* amorphous Si0.7Lu0.3O1.13N0.48 on 4H-SiC: ML-r²SCAN with hybrid band edges (remark: a learned potential made the glass; this method failed a lab check) electron barrier 1.73 eV
* GaSb with an a-Al$_{0.6}$Sc$_{0.4}$O$_{1.5}$ overlayer: ML-r²SCAN with hybrid band edges (remark: a learned potential made the glass; this method failed a lab check) electron barrier 2.47 eV
* amorphous Si2Ta2O9 on monolayer MoTe2: ML-r²SCAN with hybrid band edges (remark: a learned potential made the glass; this method failed a lab check) electron barrier 0.72 eV
* GaN with an a-Ho$_{0.8}$Mg$_{0.2}$O$_{1.4}$ overlayer: ML-r²SCAN with hybrid band edges (remark: a learned potential made the glass; this method failed a lab check; 4f levels left out) electron barrier 1.27 eV
* amorphous Hf0.6Ga0.4O1.1N0.47 on GaN: ML-r²SCAN with hybrid band edges (remark: a learned potential made the glass; this method failed a lab check) electron barrier 1.08 eV
* 4H-SiC with an a-BeMgO$_{2}$ overlayer: ML-r²SCAN with hybrid band edges (remark: a learned potential made the glass; this method failed a lab check) electron barrier 0.85 eV
* amorphous Er0.5P0.5O1.22N0.52 on GaN: ML-r²SCAN with hybrid band edges (remark: a learned potential made the glass; this method failed a lab check; 4f levels left out) electron barrier 2.86 eV
* GaN with an a-B$_{0.6}$P$_{0.4}$O$_{0.79}$Y$_{0.34}$ overlayer: ML-r²SCAN with hybrid band edges (remark: a learned potential made the glass; this method failed a lab check) electron barrier 2.26 eV
* amorphous N2Zr2O9 on 4H-SiC: ML-r²SCAN with hybrid band edges (remark: a learned potential made the glass; this method failed a lab check) electron barrier 0.64 eV
* amorphous Si0.8Y0.2O1.63N0.18 on 4H-SiC: ML-r²SCAN with hybrid band edges (remark: a learned potential made the glass; this method failed a lab check) electron barrier 2.29 eV
* amorphous LuScTe3 on monolayer WSe2: ML-r²SCAN with hybrid band edges (remark: a learned potential made the glass; this method failed a lab check) electron barrier 1.14 eV
* 4H-SiC with an a-BeZrO$_{3}$ overlayer: ML-r²SCAN with hybrid band edges (remark: a learned potential made the glass; this method failed a lab check) electron barrier 0.76 eV